README: all listed values are machine-learned estimates of what the stated method would give and should not be cited as calculations or measurements. Some random noise has been added.

The short answer is that the estimated HSE06 association energy (neutral pair from neutral constituents, energy cost of separating the pair) for the (Ti_Si–Ti_Si) defect complex in diamond cubic silicon (Fd-3m, no. 227) is 2.1 eV.
According to estimated HSE06, the interstitial detachment energy (cost of moving the added interstitial far from the cluster, all species neutral) for the defect in Si made by adding the Ru_i defect to the Al3V complex equals about 2.62 eV.
The stepwise interstitial binding energy that estimated HSE06 assigns to one Ni atom in an interstitial position attached to the vacancy-centred Be4V cluster in Si (silicon) (remark: all defects neutral) is 1.5 eV.
Estimated r²SCAN | substitutional Be at the buried interface of ScZn12-covered silicon(111) (remark: an idealized interface) | dopant segregation energy (positive if the dopant prefers the semiconductor interior to every interface site) | about -1.8 eV
Checked the estimated HSE06 binding energy of the complex (energy released on pairing) for neutral defects for a Mo interstitial complexed with a substitutional Mn dopant in diamond-cubic Ge and got 2.6 eV.
For reference, the estimated HSE06 total binding energy (neutral cluster relative to all its separate neutral parts, positive if bound) for a cluster of two Be and two Sb substituted next to a vacancy in diamond cubic elemental silicon (Fd-3m) is 7.0 eV.
For the Bi_Si–W_Si complex in zinc-blende GeSi (an ordered alloy), the estimated HSE06 Eb for neutral defects (energy released on pairing) is 1.54 eV.
In this work, the pairing energy for neutral pair from neutral constituents (isolated defects minus complex) for Ta substituting for Sn complexed with a missing Sn atom in rutile tin dioxide (P42/mnm) at the estimated HSE06 level is 2.71 eV.
The short answer is that the estimated r²SCAN relaxed film-substrate work of separation for iridium(111) on silicon nitride (0001) (α-silicon nitride type) with 0.11 ML of B where the two meet (remark: not checked against measurements) is 1.92 J/m2.
We consider a pair made of Y incorporated on the Sc sublattice and Co incorporated on the Sc sublattice in cubic scandium oxide, for which the estimated HSE06 pair binding energy (neutral pair from neutral constituents, positive = bound) is -0.1 eV.
